These calculated values have been blurred a little, so none is exact.

Within the approximate HSE06 hybrid DFT approximation, the migration barrier for 3D percolation for P migration by the interstitial mechanism in YOF (R-3m, rhombohedral, charge -1) takes the value about 1.1 eV.
The approximate HSE06 hybrid DFT [0 1 0] migration barrier for H$_{i}$ migration in orthorhombic disilicon dinitride oxide (q=-1) is about 1.01 eV.
At the approximate r2SCAN meta-GGA level, the migration barrier for 3D percolation for vacancy-mediated beryllium diffusion on the zinc sublattice in zinc-blende ZnS (q=-2) is about 1.47 eV.
Approximate r2SCAN meta-GGA migration barrier for 3D percolation for Mn$_{i}$ migration in zinc-blende gallium phosphide (q=+2, unpaired electrons: 5): about 0.96 eV.
Density functional theory with approximate r2SCAN meta-GGA puts the migration barrier for 3D percolation for Au$_{i}$ migration in fluorite-type calcium fluoride (q=+1) at about 0.80 eV.
Modelling vacancy-mediated magnesium diffusion on the tantalum sublattice in rock-salt tantalum carbide (remark: The lowest form has the vacancy as far from the guest as the definition allows, so they may repel, and be kept together only by the definition) with approximate r2SCAN meta-GGA, one finds that the migration barrier for 3D percolation is 5.42 eV.
With exchange and correlation described by approximate r2SCAN meta-GGA, the migration barrier for 3D percolation for H$_{i}$ migration in zinc-blende ZnSe (q=-1) is about 0.6 eV.
The approximate HSE06 hybrid DFT prediction for the migration barrier for 3D percolation of Si migration by the interstitial mechanism in GaAs (F-43m, zinc-blende, charge +2) is about 0.89 eV.
At the approximate HSE06 hybrid DFT level, the migration barrier for 3D percolation for Mg$_{i}$ migration in diamond-cubic germanium (q=+2) is 0.56 eV.
Based on approximate r2SCAN meta-GGA, the (0 0 1) in-plane migration barrier for Cl$_{i}$ migration in hexagonal boron nitride (q=+1) (remark: The lowest form's or the saddle's largest moves, in the smaller cell and then in HSE06, add up to over 0.8 Å, so HSE06's value is less sure) is estimated at about 0.65 eV.
In the case of vacancy-mediated titanium diffusion on the gallium sublattice in zinc-blende gallium antimonide (q=-2), the migration barrier for 3D percolation from approximate HSE06 hybrid DFT is about 1.87 eV.
